Estimates, from a fitted model

For each compound: ML-estimated melting temperature [K]; ML-estimated thermal conductivity λ [W/(m K)]; ML-estimated Debye temperature [K]; ML-estimated formation enthalpy [eV/at.]
RuSi2 is 1839 16.8 600 -0.50
CdCo (Pm-3m, cubic) is 1172 27.4 280 0.13
K3Bi2Br9 is 778 0.331 130 -1.29
Nb3O8 is 1744 3.64 420 -2.79
Ge4Pt3 is 1143 17.7 250 -0.41
HgGa2HfS6 is 1277 1.04 230 -1.03
Li3PrCl6 is 812 0.98 280 -2.36
KGa is 802 2.54 190 -0.18
CoIrGe is 1410 6.0 300 -0.22
KRb6Cd4I3Cl12 is 761 0.55 160 -1.76
BeSnAs2 is 1218 11.1 350 -0.19
Ta3.99Ge0.01 is 3240 59 250 -0.04
Ce11Zr4In9 is 1444 2.16 190 -0.50
Na8CeO6 is 1287 3.56 460 -2.01
Rb3BiBr6 is 812 0.364 120 -1.48
Na0.26Cs0.74Br is 844 0.57 150 -2.04
ZnPr2 is 992 7.8 180 -0.24
Li2SnHgO4 is 1323 3.43 320 -1.68
ferric sulfide (Fe2S3) is 1193 5.1 380 -0.54
TmGd3 is 1518 7.1 180 -0.09
Cs3Gd2Br9 is 1032 0.54 130 -2.20
ScPb2 is 1144 18.5 170 -0.41
K2Sn(AsO3)2 is 1053 2.12 320 -1.79
P63mc Na6ZnS4 is 1242 2.28 330 -1.27